Estimates for ideal, clean interfaces

With ML-estimated r²SCAN+rVV10, we obtain for the CsCl-type ErMg(111)/hexagonal Ta2GaC(0001) interface a W_sep of 3.5 J/m^2. Calculations on Cu3Au(111) bonded to Sn-terminated 211 MAX-structured Ti2SnC(0001) with ML-estimated r²SCAN+rVV10 (remark: this method has passed no lab check, and failed one on pairs that react) yield a W_sep of 2.38 J/m^2. With ML-estimated r²SCAN+rVV10, we obtain for the hexagonal Ti(10-10)/hexagonal LiPd(10-11) interface a W_sep of 3.19 J/m^2. Calculations on Re(0001) bonded to M′-fergusonite-structured YTaO4(010) with ML-estimated r²SCAN+rVV10 (remark: this method failed a lab check: a work of adhesion's change between two substrates) yield a W_sep of 0.83 J/m^2.